Estimated by a model fitted to DFT

{"formula": "ZrTe3(10-1) (P2_1/m)/YSi(001) (Cmcm)", "xc": "ML-predicted r2SCAN+rVV10", "work of separation [J/m²]": 1.4}
{"formula": "Al(100) (Fm-3m)/YPO4(110) (I4_1/amd)", "xc": "ML-predicted r2SCAN+rVV10", "remark": "this method failed a lab check: work of separation", "work of separation [J/m²]": 0.6}
{"formula": "P4/mmm Ca3BN3(110) on Pbcm TlF(100)", "xc": "ML-predicted r2SCAN+rVV10", "work of separation [J/m²]": 0.4}
{"formula": "Nb3Sn(110) (Pm-3n)/Ta6S(10-1) (C2/c)", "xc": "ML-predicted r2SCAN+rVV10", "work of separation [J/m²]": 4.6}
{"formula": "Nb5B6(010) (Cmmm)/AlGaN2(010) (Pmc2_1) [wurtzite (10-10)]", "xc": "ML-predicted r2SCAN+rVV10", "remark": "this method failed a lab check: work of separation", "work of separation [J/m²]": 3.1}
{"formula": "Ta2AlC(0001) (P6_3/mmc)/LaZn(111) (Pm-3m)", "xc": "ML-predicted r2SCAN+rVV10", "work of separation [J/m²]": 3.2}
{"formula": "FePt(101) (P4/mmm)/Ru(10-10) (P6_3/mmc)", "xc": "ML-predicted r2SCAN+rVV10", "work of separation [J/m²]": 4.1}
{"formula": "Sr(111) on V-ended SrVO3(001) (cubic perovskite structure)", "xc": "ML-predicted r2SCAN+rVV10", "remark": "this method has passed no lab check, and failed one on pairs that react", "work of separation [J/m²]": 2.3}